Ca2Rh2Ga3 [C2/m]; ML-r2SCAN; reflectance (650 nm): 52.9 %
tetragonal InCdNaSb2 [I4/mmm]; ML-r2SCAN+rVV10; reflectance (650 nm): 45.2 %
cubic Rh3Ru5Mg2Hf10 [Fm-3m]; ML-r2SCAN; reflectance (650 nm): 51.6 %
rhombohedral Nb5Ti2 [R-3m]; ML-r2SCAN; reflectance (650 nm): 60.3 %
hexagonal Hg2BiCr4Sb [P-6m2]; ML-r2SCAN; reflectance (650 nm): 47.8 %
HoCo2PdGa4 [R-3m]; ML-r2SCAN; reflectance (650 nm): 53.3 %
tetragonal In4IrLa5 [I4/m]; ML-r2SCAN+rVV10; reflectance (650 nm): 55.4 %
monoclinic Ti6Ga4P15Rh10 [P2]; ML-r2SCAN; reflectance (650 nm): 50.8 %
cubic IrCoMnGe [F-43m]; ML-r2SCAN; reflectance (650 nm): 41.1 %
rhombohedral GaCuIrCa [R3m]; ML-r2SCAN; reflectance (650 nm): 57.5 %
tetragonal MgPd4As2 [P4/mmm]; ML-r2SCAN; reflectance (650 nm): 60.9 %
tetragonal Co7SrBaP6 [P-421m]; ML-r2SCAN; reflectance (650 nm): 51.9 %